# Properties predicted by machine learning for known or invented materials

Ir (100) on a MgAl₂Se₄ (0001) substrate was studied in ML-r2SCAN+rVV10, where its interface dipole potential equals 1.9 eV.
Within ML-r2SCAN+rVV10, Ni₃S₂ (011̄2) on a KLuS₂ (101̄4) substrate, fit 2 is found to have an interface dipole potential of 1.2 eV.
P63/mmc Cr2AlC(0001) on Fm-3m NiO(100) was studied in ML-r2SCAN+rVV10, where its interface dipole potential equals 1.0 eV.
Within ML-r2SCAN+rVV10, P6/mmm TaB2(10-11) on R3m GeTe(11-20), fit 2 is found to have an interface dipole potential of -0.1 eV.
P-6m2 NbN(10-11) on F-43m BAs(110) was studied in ML-r2SCAN+rVV10, where its interface dipole potential equals -1.3 eV.
Within ML-r2SCAN+rVV10, MgO (100) on a B₆As (0001) substrate, fit 2 is found to have an interface dipole potential of -0.9 eV.
Within ML-r2SCAN+rVV10, GaP (110) on a KAs (001) substrate is found to have an interface dipole potential of 2.2 eV.
ferroelectric orthorhombic ZrO₂ (110) on a c-BN (100) substrate, fit 2 was studied in ML-r2SCAN+rVV10, where its interface dipole potential equals -2.3 eV.
Within ML-r2SCAN+rVV10, MgO (100) on a B₆O (101̄1) substrate is found to have an interface dipole potential of -2.3 eV.
Within ML-r2SCAN+rVV10, Pnma CaZrO3(010) on I-42d CaGeN2(001) is found to have an interface dipole potential of 0.0 eV.
Within ML-r2SCAN+rVV10, rhombohedral Ga₂O₃ (0001) on a ferroelectric orthorhombic HfO₂ (100) substrate is found to have an interface dipole potential of -0.6 eV.
Within ML-r2SCAN+rVV10, Fm-3m PbSe(110) on Cmc21 SrBi2Ta2O9(100) is found to have an interface dipole potential of -0.9 eV.
Within ML-r2SCAN+rVV10, Mo₂B (211) on an Y₆WO₁₂ (112̄0) substrate is found to have an interface dipole potential of 2.9 eV.
Within ML-r2SCAN+rVV10, Pd (111) on an AlGaN₂ (010) [wurtzite (10-10)] substrate, fit 2 is found to have an interface dipole potential of 0.4 eV.
HgCdO₂ (111̄) on a hexagonal Si₃N₄ (0001) substrate was studied in ML-r2SCAN+rVV10, where its interface dipole potential equals -1.5 eV.
Ca₄P₂O (001) on a hexagonal Si₃N₄ (101̄0) substrate was studied in ML-r2SCAN+rVV10, where its interface dipole potential equals -2.0 eV.
Within ML-r2SCAN+rVV10, Ba₄As₂O (001) on a CdGeAs₂ (100) substrate is found to have an interface dipole potential of -1.5 eV.
Within ML-r2SCAN+rVV10, Ag₂BaSnS₄ (001) on an Al₂TiO₅ (010) substrate is found to have an interface dipole potential of -0.4 eV.
Within ML-r2SCAN+rVV10, Ni₃N (101̄1) on a cubic CdS (111)A substrate is found to have an interface dipole potential of 0.0 eV.
Within ML-r2SCAN+rVV10, Li₂AgSb (110) on a ThCl₄ (101) substrate is found to have an interface dipole potential of -0.1 eV.
Pb₂ZrTiO₆ (110) [perovskite (100)] on a TlBr (110) substrate was studied in ML-r2SCAN+rVV10, where its interface dipole potential equals -0.3 eV.
Within ML-r2SCAN+rVV10, BaF₂ (111) on a Ba₂Bi₂O₅ (100) substrate is found to have an interface dipole potential of -0.2 eV.
Within ML-r2SCAN+rVV10, Nb (110) on a CdF₂ (110) substrate, fit 3 is found to have an interface dipole potential of 0.9 eV.
Within ML-r2SCAN+rVV10, TeO₃ (011̄2) on an YCrO₃ (001) substrate is found to have an interface dipole potential of 3.5 eV.
Within ML-r2SCAN+rVV10, Pm-3m Rb3AuO(110) on I-42d CuInSe2(110) is found to have an interface dipole potential of -3.2 eV.
CdF₂ (110) on a Ba₃As₂O₈ (011̄5) substrate was studied in ML-r2SCAN+rVV10, where its interface dipole potential equals -0.3 eV.
FeCo (110) on a PrSF (001) substrate was studied in ML-r2SCAN+rVV10, where its interface dipole potential equals 0.4 eV.
Fm-3m MgO(100) on R-3m CdCN2(01-12), fit 2 was studied in ML-r2SCAN+rVV10, where its interface dipole potential equals -0.4 eV.
C2/m Gd3BiO3(100) on P63/mmc BN(0001) was studied in ML-r2SCAN+rVV10, where its interface dipole potential equals 0.7 eV.
Within ML-r2SCAN+rVV10, HoRh (110) on a Ba₂HfS₄ (001) substrate is found to have an interface dipole potential of 1.4 eV.
Ni₂Si (101) on a tetragonal HfO₂ (101) substrate was studied in ML-r2SCAN+rVV10, where its interface dipole potential equals 0.7 eV.
orthorhombic BaTiO₃ (100) on an AgBr (100) substrate was studied in ML-r2SCAN+rVV10, where its interface dipole potential equals -0.9 eV.